Estimates, from a fitted model

Columns: ML-estimated compression modulus [GPa]; ML-estimated thermal conductivity [W/(cm K)]; ML-estimated shear modulus [GPa]
Sc2Cd0.85B0.15Pt1.94: 136 0.217 49.1
barium lead hafnium oxide (Ba0.58Pb0.42HfO3): 151 0.0234 86
tantalum antimonide (TaSb) (Fm-3m, no. 225): 133 0.121 61
strontium phosphide (Sr5P3): 41.9 0.0174 21.9
samarium aluminum gallium chloride (SmAl1.8Ga0.2Cl8): 14.7 0.0068 6.4
KCl0.94Br0.06: 17.9 0.0414 9.1
potassium strontium fluoride (KSrF3): 43.7 0.0316 22.8
Ba3GeO5: 75 0.0155 37.0
Cu6Hf5 (C2/c): 130 0.165 52
CeCoGa5 (P4/mmm): 96 0.267 60
LaSn12Rh4: 94 0.061 43.1
Ti0.94Nb0.06C0.91: 244 0.370 193
Ca2GeTiN4: 114 0.055 56
SrMnV2O7 (P-1): 67 0.0206 33.3
MgAl2Si2O8: 114 0.0419 51
SrMnAsF (P4/nmm): 56 0.0427 31.6
MoB4: 254 0.78 231
terbium iron oxide (TbFe7O12): 199 0.057 78
AlCoCu2 intermetallic: 154 0.58 75
CoNiPd: 183 0.96 69
yttrium strontium aluminum oxide (Y2SrAl2O7): 176 0.0396 109
iron nickel oxide (FeNiO2): 162 0.108 65
BiCuO(PO4): 69 0.0233 36.7
NbCr6FeHg3O16: 175 0.0253 64
potassium phosphide (KP2): 17.8 0.0159 9.1
Ho0.99Ta0.01B6: 170 0.404 83
iridium selenide (Ir0.6Se0.4): 171 0.171 66
Sm3As3O14: 125 0.051 52
Mn4Sb2O9: 148 0.0456 59
Hf0.75Co0.25C0.94: 245 0.144 152
gold rhodium telluride (Au0.4Rh0.6Te2): 57 0.104 25.8
erbium cobalt germanide (Er2Co2Ge): 103 0.0376 48.3